# ML estimates for possibly hypothetical materials (not calculations)

Calculations on amorphous SiO2/HfO2 with an oxide layer of 75% Ca and 25% C with ML-r2SCAN (remark: a learned potential made the glass; this method failed a lab check; the HfO2 is largely crystalline) yield a threshold shift of -0.805 V.
Calculations on amorphous SiO2/HfO2 with an oxide layer of 50% B and 50% W with ML-r2SCAN (remark: a learned potential made the glass; this method failed a lab check; the HfO2 is largely crystalline) yield a threshold shift of -0.211 V.
With ML-r2SCAN, we obtain for an amorphous SiO$_2$/HfO$_2$ stack with an oxide layer whose cations are 75% barium and 25% holmium (remark: a learned potential made the glass; this method failed a lab check; the HfO2 is largely crystalline) a threshold shift of -1.149 V.
With ML-r2SCAN, we obtain for an amorphous SiO$_2$/HfO$_2$ stack with an oxide layer whose cations are 50% cesium and 50% tungsten (remark: a learned potential made the glass; this method failed a lab check; the HfO2 is largely crystalline) a threshold shift of -1.230 V.
With ML-r2SCAN, we obtain for an amorphous SiO$_2$/HfO$_2$ stack with an oxide layer whose cations are 75% magnesium and 25% europium (remark: a learned potential made the glass; this method failed a lab check; the HfO2 is largely crystalline) a threshold shift of -0.367 V.
Calculations on an amorphous SiO$_2$/HfO$_2$ stack with an oxide layer whose cations are 50% barium and 50% protactinium with ML-r2SCAN (remark: a learned potential made the glass; this method failed a lab check; the HfO2 is largely crystalline) yield a threshold shift of -0.688 V.
With ML-r2SCAN, we obtain for an amorphous SiO$_2$/HfO$_2$ stack with an oxide layer whose cations are 75% beryllium and 25% europium (remark: a learned potential made the glass; this method failed a lab check; the HfO2 is largely crystalline) a threshold shift of -0.065 V.
With ML-r2SCAN, we obtain for an amorphous SiO$_2$/HfO$_2$ stack with an oxide layer whose cations are 75% tungsten and 25% bismuth (remark: a learned potential made the glass; this method failed a lab check; the HfO2 is largely crystalline) a threshold shift of -0.396 V.
With ML-r2SCAN, we obtain for an amorphous SiO$_2$/HfO$_2$ stack with an oxide layer whose cations are 75% radium and 25% lanthanum (remark: a learned potential made the glass; this method failed a lab check; the HfO2 is largely crystalline) a threshold shift of -1.025 V.
Calculations on an amorphous SiO$_2$/HfO$_2$ stack with an oxide layer whose cations are 50% carbon and 50% polonium with ML-r2SCAN (remark: a learned potential made the glass; this method failed a lab check; the HfO2 is largely crystalline) yield a threshold shift of -1.011 V.
Calculations on an amorphous SiO$_2$/HfO$_2$ stack with an oxide layer whose cations are 50% holmium and 50% polonium with ML-r2SCAN (remark: a learned potential made the glass; this method failed a lab check; the HfO2 is largely crystalline) yield a threshold shift of -0.711 V.
Calculations on amorphous SiO2/HfO2 with an oxide layer of 75% Zr and 25% V with ML-r2SCAN (remark: a learned potential made the glass; this method failed a lab check; the HfO2 is largely crystalline) yield a threshold shift of -0.144 V.
With ML-r2SCAN, we obtain for an amorphous SiO$_2$/HfO$_2$ stack with an oxide layer whose cations are 75% vanadium and 25% radium (remark: a learned potential made the glass; this method failed a lab check; the HfO2 is largely crystalline) a threshold shift of -0.601 V.
With ML-r2SCAN, we obtain for an amorphous SiO$_2$/HfO$_2$ stack with an oxide layer whose cations are 75% beryllium and 25% titanium (remark: a learned potential made the glass; this method failed a lab check; the HfO2 is largely crystalline) a threshold shift of 0.117 V.
With ML-r2SCAN, we obtain for amorphous SiO2/HfO2 with an oxide layer of 75% Nb and 25% Ti (remark: a learned potential made the glass; this method failed a lab check; the HfO2 is largely crystalline) a threshold shift of -0.198 V.
With ML-r2SCAN, we obtain for amorphous SiO$_2$/HfO$_2$ with a dipole layer of Pd oxide (3.6×10¹⁴ cations/cm²) (remark: a learned potential made the glass; this method failed a lab check; the HfO2 is largely crystalline) a threshold shift of -0.401 V.